Predictions of a model fitted to DFT for materials that may not exist (not first-principles results).

When a (110)-oriented tetragonal MgBaO₂ surface (space group No. 122) is calculated with ML-r2SCAN meta-GGA, the ionization energy is 3.80 eV.
When a (0001)-oriented trigonal Na₃LaP₂ surface (space group No. 164) is calculated with ML-r2SCAN meta-GGA, the ionization energy is 2.51 eV.
When the (001) surface of Na4ZnW3O12 (space group C2/m) is calculated with ML-r2SCAN meta-GGA, the ionization energy is 6.74 eV.
When a (110)-oriented monoclinic ZrSnGe₂O₇ surface (space group No. 5) is calculated with ML-r2SCAN meta-GGA, the ionization energy is 6.16 eV.
We ran ML-r2SCAN meta-GGA on a (011)-oriented orthorhombic Sc₂TeSe₂ surface (space group No. 71) and found that its ionization energy is 5.78 eV.
When a (100)-oriented monoclinic Sr₂Lu₂O₅ surface (space group No. 11) is calculated with ML-r2SCAN meta-GGA, the ionization energy is 4.24 eV.
When a (102)-oriented surface of orthorhombic NaAlH₄ (sodium alanate) (space group No. 18) is calculated with ML-r2SCAN meta-GGA, the ionization energy is 5.72 eV.
We ran ML-r2SCAN+rVV10 on the (100) surface of Mg3Se2S (space group Cmc21) and found that its ionization energy is 6.71 eV.
When a (111)-oriented triclinic RaZrN₂ surface (space group No. 1) is calculated with ML-r2SCAN meta-GGA, the ionization energy is 2.19 eV.
We ran ML-r2SCAN+rVV10 on a (111)-oriented triclinic Mg₂Zr₅O₁₂ surface (space group No. 2) and found that its ionization energy is 6.91 eV.
We ran ML-r2SCAN+rVV10 on a (001)-oriented monoclinic PSiSe₃ surface (space group No. 14) and found that its ionization energy is 5.95 eV.
We ran ML-r2SCAN meta-GGA on the (0001) surface of MgHfN2 (space group P3m1) and found that its ionization energy is 3.42 eV.